Compound	Method	Remark	Unrelaxed work of adhesion [J m-2]
crystalline MoAlN2 deposited on amorphous hafnium oxide, with 4.5 interfacial O atoms per nm²	ML-r2SCAN	a learned potential made the glass	4.55